Machine-learning estimates, not calculations

Q: What does ML-predicted r²SCAN+rVV10 give for a Ba$_{3}$SnO(100) [Pm$\bar{3}$m]/ZrSe$_{2}$(0001) [P$\bar{3}$m1] stack (remark: this method failed a lab check: work of separation)?
A: The work of separation is 1.48 J m⁻².

Task: estimate the ML-predicted r²SCAN+rVV10 result for R-3c LaCuO3(11-20) on P21/c Pt5Se4(001).
Answer: work of separation 0.92 J m⁻²

Q: What does ML-predicted r²SCAN+rVV10 give for a Sr$_{2}$NI(10$\bar{1}$4) [R$\bar{3}$m]/Sm$_{2}$O$_{2}$Te(103) [I4/mmm] stack?
A: The work of separation is 0.92 J m⁻².

Task: estimate the ML-predicted r²SCAN+rVV10 result for a V$_{3}$Ge(100) [Pm$\bar{3}$n]/NiO(100) [Fm$\bar{3}$m] stack (remark: this method failed a lab check: work of separation).
Answer: work of separation 1.7 J m⁻²

Q: What does ML-predicted r²SCAN+rVV10 give for a TlBr(110) [Pm$\bar{3}$m]/CaMg$_{2}$Sb$_{2}$(0001) [P$\bar{3}$m1] stack?
A: The work of separation is 0.62 J m⁻².

Q: What does ML-predicted r²SCAN+rVV10 give for a Sr$_{2}$NI(10$\bar{1}$1) [R$\bar{3}$m]/CaF$_{2}$(110) [Fm$\bar{3}$m] stack?
A: The work of separation is 0.45 J m⁻².

Task: estimate the ML-predicted r²SCAN+rVV10 result for a TiB$_{2}$(0001) [P6/mmm]/Nb$_{3}$Sn(100) [Pm$\bar{3}$n] stack.
Answer: work of separation 4.49 J m⁻²

Q: What does ML-predicted r²SCAN+rVV10 give for I-42m Cu2CdGeTe4(001) on I41/amd HfSiO4(110)?
A: The work of separation is 0.33 J m⁻².

Task: estimate the ML-predicted r²SCAN+rVV10 result for K(110) bonded to Hf-terminated SrHfO$_{3}$(101) (remark: this method failed a lab check: a work of adhesion's change between two substrates).
Answer: work of separation 0.69 J m⁻²

Task: estimate the ML-predicted r²SCAN+rVV10 result for Fm-3m SrO(100) on I4/mmm Bi2O2Te(101).
Answer: work of separation 0.79 J m⁻²

Task: estimate the ML-predicted r²SCAN+rVV10 result for a ZrO$_{2}$(101) [P4$_{2}$/nmc]/Rb$_{2}$PbCl$_{6}$(111) [Fm$\bar{3}$m] stack.
Answer: work of separation 0.49 J m⁻²

Task: estimate the ML-predicted r²SCAN+rVV10 result for AgMg(110) on HfO2(−111) (baddeleyite structure) (remark: this method failed a lab check: a work of adhesion's change between two substrates).
Answer: work of separation 0.86 J m⁻²

Task: estimate the ML-predicted r²SCAN+rVV10 result for Re(0001) bonded to YVO$_{4}$(110) (remark: this method failed a lab check: a work of adhesion's change between two substrates).
Answer: work of separation 1.14 J m⁻²

Q: What does ML-predicted r²SCAN+rVV10 give for a V$_{6}$C$_{5}$(0001) [P3$_{1}$12]/Ta$_{2}$AlC(0001) [P6$_{3}$/mmc] stack?
A: The work of separation is 6.48 J m⁻².

Q: What does ML-predicted r²SCAN+rVV10 give for a WN(10$\bar{1}$0) [P$\bar{6}$m2]/RuAl(111) [Pm$\bar{3}$m] stack?
A: The work of separation is 3.29 J m⁻².

Q: What does ML-predicted r²SCAN+rVV10 give for P63cm GdInO3(10-10) on P42/mnm MgF2(110)?
A: The work of separation is 1.06 J m⁻².